Surrogate-model predictions

Calculations on Co migration by the interstitial mechanism in GeO2 (P42/mnm) (rutile, charge +1) with ML-predicted r2SCAN yield a migration barrier of 0.71 eV.
With ML-r2SCAN, we obtain for Pd_i migration in garnet YAG (q=0) a migration barrier of 0.56 eV.